Machine-learning estimates, not calculations

With estimated r2SCAN+rVV10, we obtain for tetragonal NbAs(001)/trigonal CaMg2As2(10-11) (remark: this method failed a lab check: work of separation) an interface separation energy of 1.91 J m⁻². Calculations on A15 Cr3Si(110)/body-centered tetragonal In(001) with estimated r2SCAN+rVV10 yield an interface separation energy of 3.13 J m⁻². With estimated r2SCAN+rVV10, we obtain for monoclinic As2Te3(100)/PbFCl-type NdOCl(001) an interface separation energy of 0.21 J m⁻². With estimated r2SCAN+rVV10, we obtain for C15 ScNi2(110)/orthorhombic Co2Si(100) an interface separation energy of 4.95 J m⁻². Calculations on orthorhombic Ca2SnO4(010)/trigonal GeO2(10-10) with estimated r2SCAN+rVV10 yield an interface separation energy of 2.59 J m⁻². With estimated r2SCAN+rVV10, we obtain for cubic V3Sn(111)/rhombohedral Sb2TeSe2(0001) (remark: this method failed a lab check: work of separation) an interface separation energy of 2.39 J m⁻². With estimated r2SCAN+rVV10, we obtain for Cmcm YSi(001) on Fm-3m ThN(100) an interface separation energy of 1.45 J m⁻². With estimated r2SCAN+rVV10, we obtain for orthorhombic BaH2(001)/orthorhombic LaAsTe(101) an interface separation energy of 0.92 J m⁻². With estimated r2SCAN+rVV10, we obtain for cubic Ba3SnO(100)/orthorhombic LaRh(010) an interface separation energy of 1.14 J m⁻². With estimated r2SCAN+rVV10, we obtain for Cd(0001) on IrSi(011) (MnP structure) (remark: this method has passed no lab check, and failed one on pairs that react) a work of interfacial separation per unit area of 1.71 J m⁻². With estimated r2SCAN+rVV10, we obtain for hexagonal Mg(0001)/tetragonal Sr2ZnN2(001) (remark: this method failed a lab check: work of separation) an interface separation energy of 0.82 J m⁻². Calculations on orthorhombic Sr2Nb2O7(010)/palmierite-type Ba3V2O8(0001) with estimated r2SCAN+rVV10 yield an interface separation energy of 0.65 J m⁻².